GaRb7P8O24 in P1, vacant phosphorus site, at the allowed chemical potentials that minimize its formation energy | ML-r2SCAN with HSE06 band edges (remark: further charges may be stable) | formation energy with the Fermi level at midgap 4.10 eV
TiRhGe in F-43m | ML-r²SCAN (remark: without LO-TO splitting) | highest phonon wavenumber at q = 0 (without LO–TO splitting) 234 cm^-1
Li2PdSe2 in Cmc21 | ML-HSE06 | predicted energy band gap 1.59 eV
La8CSe4S3 in R-3m | ML-r2SCAN+rVV10 | predicted energy band gap 0.00 eV
ZrSiSe–ML PdS2 interface | ML-r2SCAN+rVV10 | energy per unit area to separate the interface into unrelaxed slabs 0.28 J/m^2
Ba2YNbO6 (BYNO) in C2/m | ML-r²SCAN | hole mass 2.78 m_0
Ta3In–Al2O3 interface | ML-r²SCAN (remark: a learned potential made the glass) | work per unit area to separate the interface without relaxation 1.16 J/m^2
La in P63/mmc, dilute Zn solute | ML-r²SCAN | heat of solution with respect to the pure elemental solute -0.20 eV
Cs10Ga5Ag5H8Br12Cl10 in P21/c | ML-r2SCAN+rVV10 | hole mass 5.1 m_0
a-Te-Ge-As-S (13 at.% Ge, 13 at.% As and 11 at.% S, balance Te) | ML-r2SCAN+D3 (remark: a learned potential made the glass) | predicted electronic band gap ignoring tail states 1.06 eV
CdAgAsO4 in Fdd2 | ML-r²SCAN | modulus of elasticity in shear 22.9 GPa
AlCu2LaCa2O7 in P1 | ML-r²SCAN | E_form -2.58 eV atom⁻¹
V(110) on MgWO4(−111) (wolframite structure) | ML-r2SCAN+rVV10 with HSE06 band edges | electron injection barrier 0.72 eV
Bi4Po3Se3(010) surface in Cm, from the bulk band edges | ML-HSE06 | E_vac − E_VBM 4.94 eV
Mg5In2S8 in P-3m1 | ML-HSEsol | static dielectric constant κ 11.2
a-Te-Ge-S-Se (26 at.% Ge, 24 at.% S and 18 at.% Se, balance Te) | ML-r2SCAN with HSE06's shift (remark: a learned potential made the glass; this method failed a lab check) | predicted optical gap E_opt from Tauc extrapolation 1.07 eV